| formula | space group | theory | states at Fermi level [per eV per atom] |
|---|---|---|---|
| ScTi3Cu2 | P4mm | ML-r2SCAN | 0.70 |
| Zn7Pt3 | Pmm2 | ML-r2SCAN | 0.266 |
| Ti2TaNi2Al5 | P4/mbm | ML-r2SCAN | 0.576 |
| ZrTaMn4 | R3m | ML-r2SCAN | 0.69 |
| RaYb3In2O5 | C2/m | ML-r2SCAN | 0.535 |
| ordered ZrGe0.5Sn0.5Nb3 | P4/nmm | ML-r2SCAN | 0.98 |
| Dy3Ni4Si4 | Immm | ML-r2SCAN | 0.587 |
| Hf7C6 | C2/m | ML-r2SCAN | 0.199 |